Neural-network predictions for known or invented materials (not calculations)

When Zn2WO5 (space group C2) is calculated with ML-r²SCAN, the mh* is 2.07 m_0.
When glassy Co0.68Fe0.15Ge0.17 is calculated with ML-r²SCAN (remark: a learned potential made the glass), the formation energy per atom is 0.03 eV per atom.
We ran ML-r²SCAN on Al3Mn on top of amorphous HfO2 (remark: a learned potential made the glass; this method failed a lab check) and found that its Φm,eff is 3.43 eV.
When amorphous Al45Cu38Si17 oxide is calculated with ML-r2SCAN+rVV10 (remark: a learned potential made the glass), the modulus of elasticity is 104 GPa.
We ran ML-r²SCAN on the (111) surface of MgSO4 (space group Im-3m) and found that its IP is 7.75 eV.
We ran ML-r²SCAN on Pd7MoSe16 (space group Pmmn) and found that its bulk modulus K is 46.4 GPa.
When the interface between Pt (001) and SrMoO3 (110) is calculated with ML-r2SCAN+rVV10 (remark: this method failed a lab check), the ideal work of separation is 2.32 J/m2.
When Mg3Rh2Ru (space group P-3m1) is calculated with ML-GGA-PBEsol, the shear modulus μ is 61 GPa.
We ran ML-HSE on an O substitutional on P (OP) in GaP (space group F-43m) (remark: further charges may be stable) and found that its (0/+) thermodynamic transition level above the valence band edge is 1.26 eV.
When P63mc BeO(0001)B on I4/mmm Ba2ZrO4(001) is calculated with ML-r2SCAN+rVV10 with HSE06 band edges, the valence band discontinuity ΔEv (positive if higher in BeO) is -1.12 eV.
We ran ML-r²SCAN on Ca4Cu8Sn3HgAs8 (space group P-4m2) and found that its E_form is -0.45 eV per atom.
We ran ML-r2SCANh on Sc2ZnO4 (space group Fd-3m) and found that its high-frequency relative permittivity is 3.94.